Approximate values from a learned model (not calculations)

amorphous H-Si-C-N (26 at.% Si, 17 at.% C and 4 at.% N, balance H, ρ = 2.086 g/cm³)
functional: ML-r2SCAN+rVV10
remark: a learned potential made the glass
Young's modulus: 93 GPa

trigonal ordered Hg0.5Cd0.5Se (P3m1, no. 156)
functional: ML-r2SCAN+rVV10
mean linear thermal expansion at 300 K: 3.2 ppm/K

orthorhombic Al4Sr3 (Cmcm, no. 63)
functional: ML-DFT-r2SCAN
predicted band gap: 0.00 eV

Mg on a diamond(111) substrate
functional: ML-r2SCAN with HSE06 band edges
remark: this method failed a lab check
electron barrier: 4.26 eV

amorphous Pb0.42Te0.3Bi0.28O1.44
functional: ML-r2SCAN+rVV10
remark: a learned potential made the glass
Young's modulus: 30.9 GPa

amorphous K0.49Te0.07S0.44
functional: ML-r2SCAN+rVV10
remark: a learned potential made the glass
density: 3.19 g/cm³

rhombohedral ZnPd4Mg2Zr (R-3m, no. 166)
functional: ML-DFT-r2SCAN
predicted band gap: 0.00 eV

Al0.375Ga0.625As0.0625Sb0.9375–Cd0.625Mg0.375S0.6875Se0.125Te0.1875 heterointerface on a (001) GaSb substrate
functional: ML-HSE06 + SOC
remark: this method failed a lab check
hole barrier from the first layer into the second: 1.46 eV

Zn0.5625Cd0.4375Se/MgS0.125Se0.625Te0.25 on GaSb(110)
functional: ML-HSE06 + SOC
remark: this method failed a lab check
electron barrier from the first layer into the second: 1.06 eV

ZrW (Imma)
functional: ML-PBEsol + SOC
phonon-limited resistivity at 300 K: 29.4 μΩ cm

amorphous silicon zirconium oxynitride (Zr/(Si+Zr) = 0.08, N/(N+O) = 0.66)
functional: ML-r2SCAN+rVV10
remark: a learned potential made the glass
Young's modulus: 189 GPa

amorphous hafnium aluminum scandium oxynitride (Al/(Hf+Al+Sc) = 0.04, Sc/(Hf+Al+Sc) = 0.03, N/(N+O) = 0.07)
functional: ML-r2SCAN+rVV10
remark: a learned potential made the glass
density: 9.30 g/cm³

tetragonal PtPd4Mg5 (P4/mmm, no. 123)
functional: ML-DFT-r2SCAN
predicted band gap: 0.00 eV

tetragonal Re6Ta16BaSb4 (P4/mmm, no. 123)
functional: ML-r2SCAN+rVV10
shear modulus: 62 GPa

amorphous SiO2/HfO2 stack with an oxide layer whose cations are 50% thallium and 50% zirconium
functional: ML-DFT-r2SCAN
remark: a learned potential made the glass; this method failed a lab check; the HfO2 is largely crystalline
threshold shift: -0.677 V

crystalline Mo3YN4 on amorphous Al2O3
functional: ML-DFT-r2SCAN
remark: a learned potential made the glass
unrelaxed work of separation: 1.76 J/m²

orthorhombic Pt4CuGa3MnMg4 (Cmmm, no. 65)
functional: ML-DFT-r2SCAN
bulk modulus: 119 GPa

trigonal Ti3MgY2Ba2O12(0001) surface (P312, no. 149)
functional: ML-DFT-r2SCAN
surface energy: 0.80 J/m²

monoclinic NaBaO2 (C2/m, no. 12)
functional: ML-DFT-r2SCAN
hole mass: 3.3 m_e

amorphous Hf0.4La0.37Si0.23O1.815
functional: ML-r2SCAN+rVV10
remark: a learned potential made the glass
density: 6.67 g/cm³

tetragonal Al2MgSiAs4 (I-42m, no. 121)
functional: ML-HSEsol
predicted band gap: 1.98 eV

orthorhombic Rh5Mg2B4(110) surface (Fmmm, no. 69)
functional: an ML model of the study of adsorption in HSE06 (starting from r2SCAN's structures)
adsorption energy of S by HSE06: -2.14 eV

Ti2AlC on GaSb(001)
functional: ML-DFT-r2SCAN
interface energy: 0.27 J/m²

LiSrAgGeSe4 (I-4)
functional: ML-DFT-r2SCAN
electron effective mass: 0.34 electron masses